Surrogate-model predictions

Ge, nearest-neighbor S_Ge–Pt_Ge pair
functional: ML-HSE06
binding energy (positive if they attract) (Pt_Ge(-1) + S_Ge(0) → Pt_Ge–S_Ge(-1)): 1.25 eV

bixbyite In₂O₃, nearest-neighbor Hf_In–Be_In pair
functional: surrogate HSE06
binding energy (positive if they attract) (Fermi level at the conduction band's bottom): 0.52 eV

monoclinic O₂Zr in P2₁/c, monoclinic, nearest-neighbor Oᵢ–Sc_Zr pair
functional: surrogate HSE06
binding energy (positive if they attract) (Sc_Zr(-1) + O_i(0) → Sc_Zr–O_i(-1)): 0.18 eV

hexagonal GeO₂, nearest-neighbor Li_Ge–Hf_Ge pair
functional: ML-estimated HSE06
binding energy (positive if they attract) (Hf_Ge(0) + Li_Ge(-2) → Hf_Ge–Li_Ge(-2)): 0.72 eV

cuprite Cu₂O, nearest-neighbor Mnᵢ–Ge_Cu pair
functional: surrogate HSE06
binding energy (positive if they attract) (Ge_Cu(+1) + Mn_i(0) → Ge_Cu–Mn_i(+1)): 0.82 eV

AlN, nearest-neighbor Feᵢ–Fe_Al pair
functional: ML-HSE06
binding energy (positive if they attract) (Fe_Al(-1) + Fe_i(+1) → Fe_Al–Fe_i(0)): 1.42 eV

2H-Se₂W, nearest-neighbor Sn_W–F_Se pair
functional: estimated HSE06
binding energy (positive if they attract) (F_Se(+1) + Sn_W(-2) → F_Se–Sn_W(-1)): 1.68 eV

GaN, nearest-neighbor Mnᵢ–Ge_Ga pair
functional: ML-HSE06
binding energy (positive if they attract) (Ge_Ga(+1) + Mn_i(+3) → Ge_Ga–Mn_i(+4)): -1.64 eV